Machine-learning estimates, not calculations

SnSe(100) [Pnma] on a LiC(011) substrate was studied in ML-predicted r²SCAN+rVV10, where its separation work equals 0.39 J/m2.